Estimates, from a fitted model

# ML-estimated volume per atom [Å³]; ML-estimated melting point [K]; ML-estimated shear modulus μ [GPa]
NaH5ClOF4: 11.13 390 9.5
Ag4SI2O4 (Pna21): 20.0 812 9.3
LiTaO(OH)4: 9.00 838 30.6
CaVCoP2O9: 11.70 1387 47.8
MnCoPtO4 (Imma): 11.24 1623 55
Pr2Zn5In: 20.8 1231 37.9
Cs4Ga9S9: 27.7 1120 13.8
Pr2Au5O21: 16.06 735 14.7
NdHSeO5: 12.60 1074 32.8
LiPr2RuO6: 12.03 1799 59
BeHg0.03H4C2.97N2F3: 9.93 454 8.1
HoCr2P2: 15.39 1911 66
Rb10MnPb3Cl24: 31.0 654 6.3
Nd4Cu3MoO12: 13.26 1832 54
TbNi3Ga3: 15.22 1336 51
GdTeIO3: 20.5 1374 21.1
BNiO2: 8.66 1473 82
Ca2TiGeO6: 10.70 1952 106
CeAsPt5: 17.40 1670 57
Ba3Tm2(TaS4)4: 23.5 1536 27.6
Na2HBe2F7: 11.66 618 13.8
SmH8I2C12S8O4: 16.37 597 6.8
LiRb2CrF6: 14.14 1189 27.1
LiScTb4O8: 13.28 2162 67
Fe4P10PbO22: 13.62 1012 28.1
CdSnCl6: 26.3 626 9.2
GdMn (Fm-3m): 22.8 1350 30.4
CoS6O13: 14.84 494 12.8
Ti3NiGa2C: 13.49 1699 90
YPt2Sn0.7Al0.3: 19.10 1828 51
Ba5Nb2H2O9 (P63/mmc): 15.70 1749 36.8
Tb2MgCu2: 21.8 1038 14.7